Estimates from a network trained on simulations for materials that may not exist (not first-principles results)

ML-r²SCAN+rVV10 gives the Re(10-10)/1L-WSe2 junction an energy per unit area to separate the interface into unrelaxed slabs of 1.28 J/m^2.
ML-r²SCAN+rVV10 predicts that the (12-32) surface of HfTa7 (R-3m) has an E_surf of 2.83 J/m^2.
ML-r²SCAN with HSE06 band edges predicts that the InAlAs2(001)/NiAs interface (remark: this method failed a lab check) has a Schottky barrier height for electrons of 0.66 eV.
ML-r²SCAN gives amorphous Al32As28Sc24Ti16 oxynitride with 25% N (remark: a learned potential made the glass) a form. energy of -2.45 eV per atom.